Estimated by a model fitted to DFT

Au(110) [Fm-3m] deposited on As2Te3(100) [C2/m]; surrogate r2SCAN+rVV10 (remark: this method failed a lab check: work of separation); work per unit area to separate the interface into two free surfaces 0.9 J m⁻²